Output of a DFT surrogate (not first-principles results).

When AgBi5 (Cmmm, no. 65) is calculated with ML-r2SCAN+rVV10, the Fermi-level density of states is 0.465 per eV per atom.

We ran ML-r2SCAN+rVV10 on ZnGaAlTe4 (I-4, no. 82) and found that its F_vib(298 K) is -41 meV/atom.